Neural-network predictions for possibly hypothetical materials (not first-principles results).

Calculations on Sn4In7Bi (C2/m) with ML-DFT (r2SCAN) yield a resistivity × MFP along the best axis of 11.1 ×10⁻¹⁶ Ω m².

With ML-r²SCAN+rVV10, we obtain for Tl3PbTe4 (I-42m) a resistivity × MFP along the best axis of 26.7 ×10⁻¹⁶ Ω m².

Calculations on Hf2Mg3Ir3 (Pmmm) with ML-DFT (r2SCAN) yield a resistivity × MFP along the best axis of 13.8 ×10⁻¹⁶ Ω m².

Calculations on Sr2Pd2Si2C (C2/m) with ML-DFT (r2SCAN) yield a resistivity × MFP along the best axis of 11.8 ×10⁻¹⁶ Ω m².

Calculations on Sc3Pd2Al (P4/mmm) with ML-DFT (r2SCAN) yield a resistivity × MFP along the best axis of 11.3 ×10⁻¹⁶ Ω m².

With ML-DFT (r2SCAN), we obtain for Ta4RhCu (P4/mmm, #123) a resistivity × MFP along the best axis of 9.0 ×10⁻¹⁶ Ω m².

Calculations on Rh3CuIn2 (P4/mmm, #123) with ML-DFT (r2SCAN) yield a resistivity × MFP along the best axis of 11.7 ×10⁻¹⁶ Ω m².

Calculations on La3CuAl3 (C2/m, #12) with ML-DFT (r2SCAN) yield a resistivity × MFP along the best axis of 24.0 ×10⁻¹⁶ Ω m².

Calculations on Sr2Ga2Sn3 (P-3, #147) with ML-DFT (r2SCAN) yield a resistivity × MFP along the best axis of 30.1 ×10⁻¹⁶ Ω m².

Calculations on Gd2AuAl6Si4 (R-3m) with ML-DFT (r2SCAN) yield a resistivity × MFP along the best axis of 18.2 ×10⁻¹⁶ Ω m².

Calculations on Hg2InHfAs4 (P2/m, #10) with ML-DFT (r2SCAN) yield a resistivity × MFP along the best axis of 19.6 ×10⁻¹⁶ Ω m².

With ML-DFT (r2SCAN), we obtain for Ba2Au2Ga3 (C2/m, #12) a resistivity × MFP along the best axis of 15.6 ×10⁻¹⁶ Ω m².

With ML-r²SCAN+rVV10, we obtain for In2BiSe3 (C2/m, #12) a resistivity × MFP along the best axis of 34.7 ×10⁻¹⁶ Ω m².

Calculations on La2Cu3InRh4 (P-4m2, #115) with ML-DFT (r2SCAN) yield a resistivity × MFP along the best axis of 18.8 ×10⁻¹⁶ Ω m².

With ML-DFT (r2SCAN), we obtain for YOsGe (P4/nmm, #129) a resistivity × MFP along the best axis of 14.9 ×10⁻¹⁶ Ω m².

With ML-DFT (r2SCAN), we obtain for ZrCu5Ga (P4/mmm) a resistivity × MFP along the best axis of 10.6 ×10⁻¹⁶ Ω m².

Calculations on Ca5Tl2Ga16Rh2 (P-3m1, #164) with ML-DFT (r2SCAN) yield a resistivity × MFP along the best axis of 16.7 ×10⁻¹⁶ Ω m².

Calculations on ScZrCu6 (C2/m, #12) with ML-DFT (r2SCAN) yield a resistivity × MFP along the best axis of 10.5 ×10⁻¹⁶ Ω m².

Calculations on Y2Co12Bi7 (P-6) with ML-DFT (r2SCAN) yield a resistivity × MFP along the best axis of 23.3 ×10⁻¹⁶ Ω m².

With ML-DFT (r2SCAN), we obtain for RhPdMgSn (P4mm, #99) a resistivity × MFP along the best axis of 9.8 ×10⁻¹⁶ Ω m².

With ML-DFT (r2SCAN), we obtain for SrLaPt2As2 (P-3m1, #164) a resistivity × MFP along the best axis of 20.6 ×10⁻¹⁶ Ω m².

Calculations on MnFeZn4 (P4/mmm, #123) with ML-DFT (r2SCAN) yield a resistivity × MFP along the best axis of 9.9 ×10⁻¹⁶ Ω m².

Calculations on Ge3Co7Sn2 (P2/m, #10) with ML-DFT (r2SCAN) yield a resistivity × MFP along the best axis of 15.4 ×10⁻¹⁶ Ω m².

With ML-DFT (r2SCAN), we obtain for Tm2MgFe4Ge8 (Pmmn, #59) a resistivity × MFP along the best axis of 22.1 ×10⁻¹⁶ Ω m².